Estimated by a model fitted to DFT

crystal	method	remark	work of separation [J/m²]
Bi(01-12) on Nb(100)	estimated r²SCAN+rVV10	-	2.97
FePt(101) on LaZn5(0001)	estimated r²SCAN+rVV10	-	3.58
CsPbCl3(100) on t-ZrO2(001)	estimated r²SCAN+rVV10	-	0.42
Li(110) on B-ended HfB2(0001) (aluminium diboride structure)	estimated r²SCAN+rVV10	this method has passed no lab check, and failed one on pairs that react	4.31
Pm-3m TlCl(110) on I-4 BAsO4(100)	estimated r²SCAN+rVV10	-	0.23
As(0001) on InTe(100)	estimated r²SCAN+rVV10	-	0.35
PtAl(100) on SrTiO3(100)	estimated r²SCAN+rVV10	this method failed a lab check: work of separation	1.31
tetragonal MoO2(001) on LiCl(100)	estimated r²SCAN+rVV10	this method failed a lab check: work of separation	1.23
Pd4S(100) on MoSe2(0001)	estimated r²SCAN+rVV10	this method failed a lab check: work of separation	1.16
Fe3Si(111) on Ge(111)	estimated r²SCAN+rVV10	this method failed a lab check: work of separation	3.18
ScF3(100) on rhombohedral CuAlO2(01-12)	estimated r²SCAN+rVV10	-	1.06
P63/mmc Zr(10-10) on I4/mmm HfH2(101)	estimated r²SCAN+rVV10	-	2.88
V3Si(100) on VN(100)	estimated r²SCAN+rVV10	-	3
P41212 Ti5Si4(001) on R-3m AgInO2(01-12)	estimated r²SCAN+rVV10	this method failed a lab check: work of separation	3.22
CaMoO4(001) on ZnP2(001)	estimated r²SCAN+rVV10	-	0.74
Nb(100) on Zr3GeO8(001)	estimated r²SCAN+rVV10	this method failed a lab check: work of separation	3.18
InGaAs2(100) [zincblende (110)] on PtAs2(100)	estimated r²SCAN+rVV10	-	1.34
ScPt3(100) on HfB2(0001)	estimated r²SCAN+rVV10	-	6.4
Ti2AlN(10-10) on V6Si5(011)	estimated r²SCAN+rVV10	-	2.36
Mg2PN3(100) on Mg2Sn(111)	estimated r²SCAN+rVV10	-	0.93
Fm-3m Ag(110) on Cmcm ScSi(010)	estimated r²SCAN+rVV10	-	2.29
Fd-3m LaNi2(110) on R-3c PrAlO3(10-14)	estimated r²SCAN+rVV10	this method failed a lab check: work of separation	1.8
Ag(100) on AgGaSe2(103)	estimated r²SCAN+rVV10	this method failed a lab check: work of separation	1.07
I4/mmm Hf3Te2(001) on I41/amd CaCrO4(101)	estimated r²SCAN+rVV10	this method failed a lab check: work of separation	0.33